Estimated by a model fitted to DFT

When a Li atom occupying a Cd lattice site adjacent to F in an interstitial position in zinc blende CdTe (space group F-43m, #216) is calculated with ML-predicted HSE06 (remark: shallow levels aren't counted), the transition level ε(0/-) measured from the VBM is 0.63 eV.
When an Al atom occupying a Ge lattice site adjacent to an O atom occupying a Ge lattice site in zinc blende Si0.5Ge0.5 (space group F-43m, #216) (alloy in an ordered configuration) is calculated with estimated HSE06 (remark: shallow levels aren't counted), the transition level ε(0/-) measured from the VBM is 0.63 eV.
We ran ML-predicted HSE06 on diffusion of interstitial Pd in rhombohedral F1 O1 Y1 (space group R-3m, #166) (rhombohedral, q = +2) and found that its migration barrier is 2.03 eV.
We ran surrogate r²SCAN on F migration by the interstitial mechanism in TiO2 (space group I41/amd) (anatase, charge -1) and found that its migration barrier is 0.58 eV.
We ran ML-estimated HSE06 on a C atom occupying an O lattice site adjacent to a Hf atom occupying an Y lattice site in cubic Y2O3 (remark: shallow levels aren't counted) and found that its transition level ε(7+/5+) measured from the VBM is 1.9 eV.
We ran estimated HSE06 on an As atom occupying a Ga lattice site adjacent to a Sr atom occupying a Ga lattice site in alpha-GaN (remark: shallow levels aren't counted) and found that its transition level ε(+/-) measured from the VBM is 2.91 eV.
When substitutional Ag adjacent to vanadium in an interstitial position in diamond cubic Si is calculated with surrogate HSE06, the E_bind for (Ag_Si-vanadium_i)⁻ from Ag_Si⁻ + vanadium_i⁰ (isolated defects minus complex) is 1.91 eV.
We ran estimated HSE06 on a Si atom occupying a Hf lattice site adjacent to C in an interstitial position in monoclinic ordered Hf0.5Zr0.5O2 (space group Pc, #7) (alloy in an ordered configuration) and found that its E_bind for (Si_Hf-C_i)⁰ from Si_Hf⁰ + C_i⁰ (isolated defects minus complex) is 1.88 eV.
When B on Si's site next to Na on Hf's site in HfSiO4 (space group I41/amd) is calculated with surrogate HSE06 (remark: shallow levels aren't counted), the transition level ε(3-/4-) measured from the VBM is 2.75 eV.
We ran estimated HSE06 on a Sn atom occupying a Si lattice site adjacent to C in an interstitial position in quartz (SiO2) (space group P3_221, #154) (remark: shallow levels aren't counted) and found that its transition level ε(2+/+) measured down from the CBM is 5.7 eV.
When Pt migration by the interstitial mechanism in ZnSe (space group F-43m) (zinc-blende, charge +2) is calculated with estimated r²SCAN, the migration barrier is 0.75 eV.
We ran estimated HSE06 on a Ga atom occupying a B lattice site adjacent to a B vacancy defect in cubic BN and found that its E_bind for E_F at the CBM (isolated defects minus complex) is 0.62 eV.
When F in an interstitial position adjacent to Fe in an interstitial position in 4H-SiC (space group P6_3mc, #186) is calculated with ML-predicted HSE06 (remark: shallow levels aren't counted), the transition level ε(3+/2+) measured from the VBM is 0.03 eV.
We ran ML-HSE06 on an As atom occupying an In lattice site adjacent to a Ti atom occupying an In lattice site in bixbyite In2O3 and found that its E_bind for neutral defects (isolated defects minus complex) is 0.24 eV.
When an O vacancy defect adjacent to K in an interstitial position in β-Ga2O3 (space group C2/m, #12) is calculated with estimated HSE06, the E_bind for neutral defects (isolated defects minus complex) is 0.22 eV.
When an O vacancy defect adjacent to Li in an interstitial position in α-Al2O3 is calculated with surrogate HSE06 (remark: shallow levels aren't counted), the transition level ε(+/0) measured from the VBM is 6.48 eV.
We ran ML-estimated HSE06 on Ni on Al's site next to interstitial H in wurtzite AlN (space group P63mc) (remark: shallow levels aren't counted) and found that its transition level ε(+/0) measured down from the CBM is 5.27 eV.
We ran estimated HSE06 on Zr on Ga's site next to interstitial O in InGaZnO4 (space group P2/m) (an ordered alloy) and found that its E_bind for (Zr_Ga-O_i)²⁺ from Zr_Ga⁺ + O_i⁺ (isolated defects minus complex) is -0.16 eV.
When a Ta atom occupying an In lattice site adjacent to the P self-interstitial in zinc blende InP is calculated with ML-HSE06, the E_bind for (Ta_In-P_i)³⁺ from Ta_In²⁺ + P_i⁺ (isolated defects minus complex) is -0.31 eV.
When substitutional Ti adjacent to Na in an interstitial position in diamond-cubic Ge (space group Fd-3m, #227) is calculated with estimated HSE06, the E_bind for E_F at midgap (isolated defects minus complex) is 0.13 eV.
When Al on Sc's site next to Mo on Sc's site in cubic Sc2O3 (space group Ia-3) is calculated with surrogate HSE06, the E_bind for E_F at the CBM (isolated defects minus complex) is 0.2 eV.
We ran ML-HSE06 on a Ga atom occupying a W lattice site adjacent to a S vacancy defect in 2H-WS2 and found that its E_bind for (Ga_W-Vac_S)⁻ from Ga_W⁻ + Vac_S⁰ (isolated defects minus complex) is 0.61 eV.
We ran ML-predicted HSE06 on a Hf vacancy defect adjacent to N in an interstitial position in monoclinic HfO2 and found that its E_bind for neutral defects (isolated defects minus complex) is 4.99 eV.
When diffusion of interstitial S in tetragonal O4 Si1 Zr1 (space group I4_1/amd, #141) (zircon-type, q = +2) is calculated with surrogate r²SCAN, the migration barrier is 1.21 eV.